Rough figures, taken from calculations and perturbed at random.

At the approximate r2SCAN+rVV10 with HSE06 band edges level, the E_c(top layer) - E_c(bottom layer) for Mo0.5W0.5S2 on WTe2 is about 0.2 eV.
In the approximate DFT (r2SCAN) description of diffusion of the Mg_{Au}-V_{Au} complex in fcc gold (Fm3̄m), the E_form(vacancy) is about 0.32 eV.
With the approximate hybrid DFT (HSE06) functional, the E(-2/-3) - E_VBM for a N–vacancy defect pair (N_{O}–V_{Zn}) in monoclinic indium gallium zinc oxide (InGaZnO₄) (P2/m, an ordered alloy) (remark: N_O–v_Zn(-3) can rearrange into a lower defect; N_O–v_Zn can rearrange into a lower defect; at or just beyond a band edge in HSE06) works out to about 3.18 eV.
The approximate r2SCAN+rVV10 with HSE06 band edges functional places the E_c(top layer) - E_c(bottom layer) for BiITe/MoSe₂ bilayer at about -0.89 eV.
Evaluating the interfacial segregation energy relative to bulk Si₀.₅Ge₀.₅ for H (interstitial) at the boundary between the Si₀.₅Ge₀.₅ layer and the underlying Si(001) (0.84×10¹⁴ per cm²) (remark: the alloy is an ordered stand-in) with approximate DFT (r2SCAN) gives about -0.05 eV.
If approximate hybrid DFT (HSE06) is used for Cl on O's site next to Nb on Zr's site in monoclinic ZrO2 (P21/c), the resulting metastable E_CBM - E(+4/+3) is about 4.34 eV.
According to approximate DFT (r2SCAN), the 3D migration energy barrier E_m for Coᵢ diffusion in zinc blende ZnS (F4̄3m, charge state +2, unpaired electrons: 3) equals about 0.48 eV.
The approximate hybrid DFT (HSE06) pairing energy (positive = bound) for neutral pair from neutral constituents for a Cl–Ti defect pair (Cl_{C}–Ti_{Si}) in 4H-carborundum (P6₃mc) is 1.35 eV.
Our approximate hybrid DFT (HSE06) estimate of the pairing energy (positive = bound) for neutral pair from neutral constituents for an In–vacancy defect pair (In_{Ga}–V_{Ga}) in wurtzite gallium mononitride (P6₃mc) (remark: In_Ga–v_Ga can rearrange into a lower defect) is 0.2 eV.
Within the approximate DFT (r2SCAN) approximation, the interfacial segregation energy relative to bulk InP for Sc in place of Ga or In at the interface of In0.5Ga0.5As on InP(001) (0.72×10¹⁴ per cm²) takes the value about -0.1 eV.
In the case of a vacancy of O next to a vacancy of O in HfO2 (Pca21), the E(+2/+1) - E_VBM from approximate DFT (r2SCAN) is 3.33 eV.
Question: For a N–Sr defect pair (N_{O}–Sr_{Hf}) in ferroelectric orthorhombic hafnium(IV) oxide, what is the relative energy of the most stable configuration found at 4.22 Å separation (q = -3, closest pair set to zero) in approximate DFT (r2SCAN)? Answer: about -0.61 eV.
We report the approximate DFT (r2SCAN) 3D migration energy barrier E_m for Sᵢ diffusion in zinc blende indium monophosphide (F4̄3m, charge state 0) as 0.93 eV.
